# Surrogate-model predictions for known or invented materials (not calculations)

With an ML model of an optimally tuned hybrid, we obtain for C₁₆H₁₆Cl₂N₄ in No. 2 an estimated E_gap of 5.04 eV.
With ML-HSE06, we obtain for C₁₀H₁₃ClN₂O₄S in No. 12 an estimated E_gap of 4.23 eV.
Calculations on PdFr₂P₂ in No. 63 with ML-HSE06 yield an estimated E_gap of 1.66 eV.
Calculations on BaGe₂Te₉O₂₄ in No. 44 with ML-HSE06 yield an estimated E_gap of 4.39 eV.
With ML-HSE06, we obtain for Bi₂O₆C₄ in No. 12 an estimated E_gap of 3.43 eV.
Calculations on PdGaP in Cc with ML-HSE06 yield an estimated E_gap of 0.00 eV.
Calculations on HgBPS in No. 160 with ML-HSE06 yield an estimated E_gap of 1.48 eV.
With ML-HSE06, we obtain for vanadyl arsenate in No. 15 an estimated E_gap of 3.41 eV.